Within ML-r²SCAN, YTa$_4$Ni$_9$Pt$_4$ (space group P6$_3$/mmc) is found to have a shear modulus of 97 GPa.

Within an ML model of a dielectric-dependent hybrid with spin–orbit coupling, the NaNbO$_3$/KTa$_x$Nb$_{1-x}$O$_3$ (x = 0.5) heterojunction, pseudomorphic on SrTiO$_3$(001) (remark: this method failed a lab check) is found to have an electron barrier from the first layer into the second of -0.1 eV.

Within ML-HSE06 with spin–orbit coupling, the AlAs$_{1-x}$Sb$_x$ (x = 0.4375)/In$_x$Ga$_{1-x}$P (x = 0.875) heterojunction, pseudomorphic on InP(001) (remark: this method failed a lab check) is found to have a hole barrier from the first layer into the second of 0.4 eV.

A Cl dopant on an O site (Cl$_{O}$) in CsKNaPO$_4$ (space group P2$_1$3) was studied in ML-HSE (remark: further charges may be stable), where its transition level above valence band (+1/0) equals 4.0 eV.

P63/mmc Zn(0001) on F-43m NiMnSb(111) was studied in ML-r2SCAN+rVV10 (remark: this method failed a lab check), where its work of separation equals 2.3 J/m².

Ti3Cu4 on InAlP2(001) was studied in ML-r2SCAN with HSE06 band edges (remark: this method failed a lab check), where its electron barrier equals 1.0 eV.

Within ML-HSE, Y$_3$PaO$_7$ (space group P$\bar{1}$) is found to have an electronic permittivity of 3.9.

Within ML-r2SCAN with HSE06 band edges, RuAl on AlN(10-10) (remark: this method failed a lab check) is found to have an electron barrier of 2.9 eV.